compound; symmetry; theory; electron effective mass [electron masses]
monoclinic EuMnI4; P2/m; ML-r2SCAN+U+rVV10; 0.86
cubic H7C6NO2; P23; ML-r2SCAN+rVV10; 9.7
Co2OF3; C2/m; ML-r2SCAN+U+rVV10; 15.6
C14H10FMn3O; P-1; ML-r2SCAN+rVV10; 8.0
orthorhombic KVZnI6; Imma; ML-r2SCAN meta-GGA; 5.8
rhombohedral AgZnGdS3; R3; ML-HSE06 with spin-orbit coupling where it matters, over all directions; 1.18
C17H13PO; Pm; ML-r2SCAN+rVV10; 4.8
monoclinic Cd2FeRuO6; P2_1/c; ML-r2SCAN+U; 1.89
Na4HfPd2F14; P1; ML-r2SCAN+rVV10; 9.8
monoclinic yttrium oxyfluoride (YOF); C2/m; ML-r2SCAN meta-GGA; 1.15
tetragonal NaMnPdO4; I-42m; ML-r2SCAN+U; 1.44
monoclinic FrRb(O2)I; Cm; ML-r2SCAN+rVV10; 6.7
Y17CrZr6O36; P1; ML-r2SCAN meta-GGA; 12.6
monoclinic C2H4AgN3Te2; P2_1/c; ML-r2SCAN+rVV10; 1.27
monoclinic C2H3N3O; P2_1/c; ML-r2SCAN+rVV10; 5.5
orthorhombic SrB2Te6; Cmce; ML-r2SCAN+rVV10; 0.82
trigonal Ba2(OH)2BrF; P3m1; ML-r2SCAN meta-GGA; 0.47
triclinic C8H7N9O8; P-1; ML-r2SCAN+rVV10; 9.8
orthorhombic MgZn2Te3; Cmc2_1; ML-r2SCAN+rVV10; 0.153
triclinic La9Y3H12N16; P1; ML-r2SCAN meta-GGA; 1.48
cubic Rb2SrGeCl6; Fm-3m; ML-r2SCAN+rVV10; 0.68
rhombohedral Ca2CrSi8MoO20; R3m; ML-r2SCAN+U; 9.3
orthorhombic CsSr2BiO5; Immm; ML-r2SCAN meta-GGA; 0.60
tetragonal B16H30Ge2; I-4m2; ML-r2SCAN+rVV10; 1.88